Estimates, from a fitted model

Columns: ML-estimated lattice constant c [Å]; ML-estimated atomic volume [Å³]; ML-estimated melting point T_m [K]; ML-estimated formation enthalpy per atom [eV/atom]
MnAlIn3Se7 (space group P63, No. 173) | 10.5, 26.9, 1200, -0.78
Sr2LiCuN2 (space group P42/mnm) | 8.8, 17.67, 1200, -0.63
La0.94B2Pd0.75Ru2.25 (space group P6/mmm, No. 191) | 4.08, 13.88, 1900, -0.48
Gd(NiP)2 (space group P4/nmm) | 8.7, 14.11, 1900, -1.04
LiLaTe2 (space group R-3m) | 19.5, 31.0, 1500, -1.55
CaTa3.5Nb0.5O11 (space group P6322, No. 182) | 12.0, 12.85, 2000, -3.18
BaNi2As1.9P0.1 (space group I4/mmm, No. 139) | 12.8, 20.0, 1400, -0.73
Ta0.64Mo0.36O2 (space group P42/mnm, No. 136) | 7.4, 11.57, 2000, -2.68
Hf0.25Zr0.75Br2.87 (space group P63/mcm, No. 193) | 8.4, 31.2, 890, -1.61
CsZnB3H12 (space group R3, No. 146) | 9.6, 12.63, 470, -0.20
La2SeI2 (space group R-3m, No. 166) | 27.2, 35.1, 1400, -1.88
Yb2Cu (space group I4/mcm) | 7.6, 27.7, 800, -0.17
Ba6Na2Nb2V2O17 (space group P-3m1, No. 164) | 9.1, 15.41, 1700, -3.02
YGa1.5Al0.5 (space group P6/mmm, No. 191) | 4.26, 21.1, 1600, -0.69
CaZn0.8Ni0.2F4 (space group I41/a, No. 88) | 10.0, 12.74, 1200, -3.37
Ba0.73Sr1.27SnO4 (space group I4/mmm) | 13.3, 15.20, 2200, -2.77
KAg6SbO6 (space group R-3m, No. 166) | 12.3, 15.70, 1000, -0.72
CoFeH12O6F6 (space group R-3) | 11.7, 9.27, 460, -1.46
Mn2Rh (space group I4/mcm, No. 140) | 6.2, 13.84, 1700, -0.27
SmSn2Mn2 (space group I4/mmm, No. 139) | 11.7, 21.9, 1400, -0.41
Ta2Fe3P5 (space group P4/mnc, No. 128) | 6.3, 13.20, 1600, -0.69
GaHgI4 (space group I-4) | 11.9, 40.0, 580, -0.53
MnBiGaSe4 (space group R-3m) | 26.7, 25.8, 1100, -0.61
FeI3 (space group P63/mcm, No. 193) | 9.8, 35.7, 620, -0.30
SbSe (space group P63/mmc) | 23.6, 27.4, 880, -0.22
CaZnAgAs2 (space group P-3m1, No. 164) | 9.2, 20.9, 1300, -0.62
Sr5Ni2N4 (space group P4/ncc) | 10.2, 21.0, 1400, -0.72
Sr2F2Fe2OSe2 (space group I4/mmm, No. 139) | 19.6, 17.34, 1500, -2.32
NbCrPd2O6 (space group I4/m) | 9.2, 11.25, 1700, -1.85
Hf2FeRu5P2 (space group P4/mbm) | 3.49, 14.14, 2000, -0.74
Fe5SiHS14O28 (space group P-3m1, No. 164) | 10.4, 14.32, 720, -1.35
Ba3Rh(CN)3 (space group P63/m, No. 176) | 7.2, 21.4, 1400, -0.65